Surrogate-model predictions for real and hypothetical materials

When a cubic NbC(100)/hexagonal ZnO(10$\bar{1}$0) junction is calculated with ML-r2SCAN+rVV10 (remark: this method failed a lab check), the work of separation is 1.40 J/m².
We ran ML-r2SCAN+rVV10 on a rhombohedral InF$_{3}$(01$\bar{1}$2)/rhombohedral MgB$_{9}$N(0001) junction (remark: this method failed a lab check) and found that its work of separation is 1.87 J/m².